Approximate values from a learned model for known or invented materials (not calculations)

formula; symmetry; method; result
Ag7CuHf2; I4/m; ML-r²SCAN, quasi-harmonic to first order; mean linear thermal expansion at 300 K by r2SCAN 15 10⁻⁶/K
LaO3Sc; Pcca; ML-r²SCAN, quasi-harmonic to first order; mean linear thermal expansion at 300 K by r2SCAN 6 10⁻⁶/K
Ir3Pt; I4/mmm; ML-r²SCAN, quasi-harmonic to first order; mean linear thermal expansion at 300 K by r2SCAN 7 10⁻⁶/K
Ga2Ge2O11Pb2; C2/m; ML-r²SCAN; mean linear thermal expansion at 300 K 5 ppm/K
NbV7; P-6m2; ML-r²SCAN; mean linear thermal expansion at 300 K 8 ppm/K
BGaN2; Pmc2_1; ML-r²SCAN; mean linear thermal expansion at 300 K 3 ppm/K
BeCd3Te4; I-42m; ML-r²SCAN, quasi-harmonic to first order; mean linear thermal expansion at 300 K by r2SCAN 7 10⁻⁶/K
Ca2Fe2Te5; Ima2; ML-r²SCAN; mean linear thermal expansion at 300 K 17 ppm/K